Q: What does ML-r2SCAN shifted to the HSE06 gap give for GaCl3 (Pm-3m, no. 221)?
A: The Abbe number is 34.

Q: What does ML-r2SCAN shifted to the HSE06 gap give for Na2LiMnH6 (P-3m1, no. 164)?
A: The Abbe number is 27.

Q: What does ML-r2SCAN+rVV10 shifted to the HSE06 gap give for As4O10 (P-1, no. 2)?
A: The Abbe number is 38.

Q: What does ML-r2SCAN shifted to the HSE06 gap give for AgScW2O8 (C2/c, no. 15)?
A: The Abbe number is 19.

Q: What does ML-r2SCAN shifted to the HSE06 gap give for ZnPN2 (I-42d, no. 122)?
A: The Abbe number is 31.

Q: What does ML-r2SCAN shifted to the HSE06 gap give for Ra6PuNi3H21 (Immm, no. 71)?
A: The Abbe number is 11.

Q: What does ML-r2SCAN shifted to the HSE06 gap give for BrCaF3 (Cm, no. 8)?
A: The Abbe number is 31.

Q: What does ML-r2SCAN shifted to the HSE06 gap give for Ag2HfW3O12 (R-3m, no. 166)?
A: The Abbe number is 16.